{"compound": "crystalline Ni3Ir/a-HfO2", "method": "ML-r2SCAN", "remark": "a learned potential made the glass; this method failed a lab check", "effective gate work function φ_m,eff [eV]": 4.76}
{"compound": "Bi2 Ru1", "space_group": "No. 58", "system": "pair of Ru_Bi and Bi_Ru antisite defects, charge: 0", "method": "ML-r2SCAN", "swap energy ΔE_swap for two nearby atoms [eV]": 4.20}